Estimates, from a fitted model

# ML-estimated band gap [eV]; ML-estimated modulus of compression [GPa]; ML-estimated Debye θ [K]; ML-estimated formation energy [eV/atom]; ML-estimated polycrystalline shear modulus [GPa]
Ag0.98Li0.02Cl: 3.25 42.9 160 -0.67 7.6
LaCuTe₀.₂Se₀.₈O: 2.57 78 270 -2.20 36.2
EuAl₂Pd₃Se₇: 1.09 49.3 200 -0.92 18.2
Cs₂Mn₀.₃Cd₂.₇B₁₆O₂₈: 4.19 76 460 -2.55 36.6
La₀.₉₅Lu₀.₀₅ZnN₅O₁₀: 3.50 36.3 280 -0.90 14.8
Cs3Bi0.51Sb1.49Br9: 2.42 13.4 130 -1.31 7.3
Ba5Si6NiMoO21: 3.31 83 420 -3.05 40.1
SnSb₃Se₃I₇: 1.48 17.5 130 -0.34 8.6
CaBiBr₀.₉₉Cl₀.₀₁O₂: 3.44 44.3 220 -2.10 21.5
Li₂SrGeTe₄: 1.16 26.5 180 -0.94 12.1
InBi2O4Cl: 2.40 75 280 -1.51 36.5
CuSbPbS1.85Se1.15: 1.05 36.1 200 -0.37 18.6
Sr0.96Zn0.04CdGeS4: 3.18 42.0 260 -1.14 20.3
K₄BiAs₃Se₇: 1.15 19.5 170 -0.69 10.6
Mo₀.₃W₀.₇S₂: 2.05 55 270 -0.92 41.9
BaYAgS₃: 2.61 55 260 -1.89 29.8
CuAl₃P₂Te₂: 1.67 68 320 -0.60 33.5
Sr₂Bi₂S₃O₂: 1.75 47.0 220 -1.65 23.8
NdBe₃P₃: 0.48 91 500 -0.81 63
TaAsS4: 1.52 23.6 210 -0.61 17.0
CuSb0.4Bi0.6S2: 1.12 50 240 -0.34 25.1
KBaCO₃F: 6.29 44.7 300 -2.63 19.8
Al2RuBiSe6: 1.05 38.5 200 -0.68 18.4
CsSb₀.₉₅Bi₀.₀₅Se₂: 1.46 16.2 130 -0.75 8.6
Fe₂Sn₂Te₄Se: 0.46 32.4 160 -0.26 15.9
CsErCdSe₃: 2.53 25.4 160 -1.55 15.1
Cu₀.₅₆Zn₀.₄₄Cr₂S₄ (Fd3̄m, cubic): 1.37 95 370 -0.86 40.9
C₁₆H₈Br₂B₂O₂: 2.38 10.5 240 -0.12 5.9
ZnH3N0.9Br0.1O5 (Pbca): 4.23 23.9 310 -0.88 11.8
BaLaSi₄As₇ (P6₃mc, hexagonal): 1.26 56 290 -0.57 33.0
Cs₂Ge₃S₁₀Sb₂: 2.52 18.9 190 -0.66 11.5
RbGa(NH2)4: 4.01 23.5 340 -0.36 14.2